Surrogate-model predictions

Within ML-DFT-HSE06, a pair made of a Se-for-O substitution and a Ga-for-In substitution in bixbyite In2O3 (#206) (remark: shallow levels aren't counted) is found to have a transition level below conduction band (+4/+2) of 1.76 eV.

Sn on Ga's site next to interstitial N in CuAu-I ordered InGaAs2 (P-4m2) (an ordered alloy) was studied in ML-estimated DFT-HSE06, where its binding energy (positive if they attract) (Sn_Ga(+1) + N_i(0) → Sn_Ga–N_i(+1)) equals 0.06 eV.

O on N's site next to Y on Al's site in wurtzite AlN (P63mc) was studied in ML-estimated DFT-HSE06 (remark: shallow levels aren't counted), where its transition level above valence band (0/-1) equals 4.95 eV.

Within surrogate DFT-HSE06, a pair made of an I-for-O substitution and a C-for-Hf substitution in monoclinic HfO2 (#14) is found to have a binding energy (positive if they attract) (C_Hf(-4) + I_O(-1) → C_Hf–I_O(-5)) of 3.24 eV.

Within estimated DFT-r2SCAN, Co migration by the interstitial mechanism in Y2O3 (Ia-3) (bixbyite, charge +3) is found to have a migration barrier of 1.55 eV.

Within ML-DFT-HSE06, O diffusing interstitially in hexagonal SiC (#186) (4H, charge state +2) is found to have a migration barrier of 2.88 eV.

A pair made of a Li interstitial and a Hf-for-Zn substitution in ZnTe was studied in ML-DFT-HSE06 (remark: shallow levels aren't counted), where its transition level above valence band (+3/+1) equals 1.06 eV.

Cr diffusing interstitially in cubic CaF2 (#225) (fluorite-type, charge state +3) was studied in ML-DFT-r2SCAN, where its migration barrier equals 2.36 eV.